ordered InAs₀.₅P₀.₅ (I4̄2d), Vac_P⁰, phosphorus chemical potential at its upper limit / ML-r²SCAN+rVV10 / defect formation energy 2.87 eV
Y4Al4O11 (P1) / ML-r2SCAN meta-GGA / predicted electronic band gap 2.18 eV
HfTi5N6 (C2/m), (10-3) surface / ML-DFT (PBEsol) / work function Φ 2.76 eV
amorphous Y43Hf32Bi25 oxide / ML-r2SCAN meta-GGA (remark: a learned potential made the glass) / static dielectric constant ε0 21.4
lanthanum copper oxide La₂Cu₃O₇ (Pmm2) / ML-r²SCAN+U / modulus of rigidity 43.4 GPa
thorium iridium antimonide Th₂Ir₃Sb (R3̄m) / ML-r2SCAN meta-GGA / B0 176 GPa
K₂Np₂TiTl₃O₁₀ (P1) / ML-r2SCAN meta-GGA / me* 9.1 m0
lanthanum niobium nitride La₃Nb₂N₆ (I4/mmm), (110) facet / ML-r2SCAN meta-GGA / work function Φ 2.77 eV
lanthanum nickel zirconium oxide La₂NiZrO₆ (P2₁/c), for T = 300 K / ML-r²SCAN+U / phonon thermal conductivity of the isotopically pure crystal 3.9 W/(m K)
ZnSTe (Te fraction 0.5)/In₀.₄₃₇₅Ga₀.₅₆₂₅As₀.₅P₀.₅ heterostructure, coherently strained to (001)-oriented InP / ML-HSE06 + SOC (remark: this method failed a lab check) / valence band offset Ev(ZnS₀.₅Te₀.₅) − Ev(In₀.₄₃₇₅Ga₀.₅₆₂₅As₀.₅P₀.₅) -0.29 eV
melt-quenched amorphous Si₀.₉₈Al₀.₀₂O₁.₉₉ / ML-r²SCAN+rVV10 (remark: a learned potential made the glass) / gravimetric density 2.22 g/cm^3
melt-quenched amorphous Al₀.₃₉Si₀.₃La₀.₂₂Y₀.₀₉O₁.₆₅ / ML-HSE06 hybrid DFT (remark: a learned potential made the glass) / predicted bandgap with tail states 5.58 eV
CdGa₄As₄S (R3m), temperature: 300 / ML-r2SCAN meta-GGA / average LTC at 300 K excluding isotope scattering, from r2SCAN Boltzmann transport calculations 17.0 W/(m K)
sodium cobalt gold oxide Na₄CoAuO₅ (Cmcm) / ML-r²SCAN+U / me* 13.2 m0
InAsP (P fraction 0.25)/Al₀.₁₂₅Ga₀.₈₇₅As₀.₀₆₂₅Sb₀.₉₃₇₅ heterostructure, coherently strained to (001)-oriented InP / ML-HSE06 + SOC (remark: this method failed a lab check) / valence band offset Ev(InAs₀.₇₅P₀.₂₅) − Ev(Al₀.₁₂₅Ga₀.₈₇₅As₀.₀₆₂₅Sb₀.₉₃₇₅) -0.73 eV
SrPt₄In₆ intermetallic (I4̄2m), (110) facet / ML-r2SCAN meta-GGA / work function Φ 3.58 eV
SmMo₂SbO₉ (C2/c) / ML-r2SCAN meta-GGA / me* 2.9 m0
Ti₇B₄N₄ (Immm) / ML-r2SCAN meta-GGA / predicted electronic band gap 0.00 eV
Pmn21 Cu2MgSiSe4(010) on P63/mmc MoS2(0001) / ML-r²SCAN+rVV10 with HSE06 band edges / valence band offset Ev(Cu₂MgSiSe₄) − Ev(MoS₂) 0.02 eV
crystalline Hf₃TaC₄/a-HfO₂ / ML-r2SCAN meta-GGA (remark: a learned potential made the glass) / unrelaxed work of separation 1.99 J m⁻²
amorphous Si79Zr21 oxynitride with 12% N / ML-r²SCAN+rVV10 (remark: a learned potential made the glass) / tensile modulus 85 GPa
P21/c La2SiO5(100) on P213 RuGe(100) / ML-r²SCAN+rVV10 with HSE06 band edges / valence band offset Ev(La₂SiO₅) − Ev(RuGe) -3.06 eV
Na2Ba4Mn5TeO18 (R-3m) / ML-r²SCAN+U / B0 97 GPa
Ra₂Eu₂Cu₂Zr₂O₁₁ (I4mm) / ML-r2SCAN meta-GGA / predicted electronic band gap 0.11 eV